formula  space group  functional  electron effective mass [m_e]
C5H5O3F  P-1  ML-r2SCAN+rVV10  5
Sr2CuCl6  P21/c  ML-r2SCAN+U+rVV10  23
monoclinic N10H10O4S2  P2  ML-r2SCAN+rVV10  4
monoclinic Na3LiGa4Se6  C2/m  ML-HSE06 with spin-orbit coupling where it matters, over all directions  0.26
orthorhombic Er(CN2)F  Cmcm  ML-DFT (r2SCAN)  0.8
C24H32Cl2N4I6  P-1  ML-r2SCAN+rVV10  4
triclinic Na5Ac2Tl5Se8  P-1  ML-r2SCAN+rVV10  0.6
tetragonal SnBi4MoO11  I41/a  ML-r2SCAN+rVV10  1.5
BaSrB8O12F4  P1  ML-DFT (r2SCAN)  0.6
trigonal Cs2U(PO4)2  P-3  ML-r2SCAN+U  13
orthorhombic C6H5CuOMo  P212121  ML-r2SCAN+rVV10  4
orthorhombic InCl2  Pnna  ML-r2SCAN+rVV10  0.9
monoclinic Rb2ZnBr4  P21/m  ML-r2SCAN+rVV10  0.4
orthorhombic Cl  Cmce  ML-r2SCAN+rVV10  2.6
tetragonal Ag2TcF6  P42/mnm  ML-DFT (r2SCAN)  5
Mg9Si2Te12  P-31m  ML-r2SCAN+rVV10  0.4